Cr<sub>12</sub>Te (P4/nmm)
functional: ML-r2SCAN+rVV10
bulk modulus: 68 GPa

amorphous In<sub>2</sub>O<sub>3</sub>–Al<sub>2</sub>O<sub>3</sub>–SiO<sub>2</sub> (49.2 mol% In<sub>2</sub>O<sub>3</sub>, 20.3 mol% Al<sub>2</sub>O<sub>3</sub>, 30.5 mol% SiO<sub>2</sub>)
functional: ML-r2SCAN+rVV10
remark: a learned potential made the glass
density: 5.3 g/cm³

TiN (100)/Ga<sub>2</sub>Te<sub>5</sub> (100) stack
functional: ML-r2SCAN+rVV10
remark: this method failed a lab check
work of separation: 0.7 J/m²

InAs/GaP<sub>1−x</sub>Sb<sub>x</sub> (x = 0.9375) heterojunction (substrate: InAs<sub>0.5625</sub>Sb<sub>0.4375</sub>(001))
functional: ML-HSE06 + spin-orbit coupling
remark: this method failed a lab check
electron barrier from the first layer into the second: 0.7 eV

LiTbS<sub>3</sub> (P-1)
functional: ML-r2SCAN+rVV10
mean electron mass: 0.5 m_e

CaLa<sub>7</sub>Ti<sub>7</sub>Sb<sub>11</sub>O<sub>50</sub> (P312), for T = 300 K
functional: ML-r²SCAN
isotopically pure lattice thermal conductivity: 3.0 W/(m K)

Al (111) on top of wurtzite-structured ZnO (11−20)
functional: ML-r2SCAN+rVV10 with HSE06 band edges
electron barrier: -0.3 eV

CaNi2As2O8 (I41cd)
functional: ML-r2SCAN+U and HSE06
electronic permittivity: 3.4

Re<sub>7</sub>MnB<sub>16</sub> (011) (Pmma)
functional: an ML model of the study of adsorption in HSE06 (starting from r2SCAN's structures)
adsorption energy of O by HSE06: -0.8 eV

Ag<sub>2</sub>ZnGeTe<sub>4</sub> (Pc)
functional: ML-r²SCAN
mean lattice thermal conductivity with one isotope of each element at 300 K by the Boltzmann equation in r2SCAN: 1.0 W/(m K)

Ca3HfGe2O9 (P21/c), (10-2) surface
functional: ML-r²SCAN
ionization energy: 5.7 eV

La<sub>0.5</sub>Y<sub>0.5</sub>Al<sub>0.5</sub>Sc<sub>0.5</sub>O<sub>3</sub>/Sr<sub>0.5</sub>Pb<sub>0.5</sub>Zr<sub>0.5</sub>Sn<sub>0.5</sub>O<sub>3</sub> heterojunction (substrate: SrTiO<sub>3</sub>(001))
functional: an ML model of a dielectric-dependent hybrid + spin-orbit coupling
remark: this method failed a lab check
electron barrier from the first layer into the second: -1.8 eV

Cd<sub>2</sub>GaBiO<sub>6</sub> (R-3m)
functional: ML-r2SCAN+U
hole mass: 4 m_e

Hf<sub>6</sub>RhSe<sub>2</sub> (P-62m)
functional: ML-r2SCAN, quasi-harmonic to first order
mean linear thermal expansion at 300 K by r2SCAN: 9 10⁻⁶/K

H<sub>17</sub>C<sub>15</sub>SNO<sub>2</sub> (P4<sub>2</sub>mc)
functional: ML-r2SCAN+rVV10
mean electron mass: 6 m_e

Fm-3m SrCl2(111) on P63/mmc WTe2(0001)
functional: ML-r2SCAN+rVV10 with HSE06 band edges
valence offset (film less substrate): -3.1 eV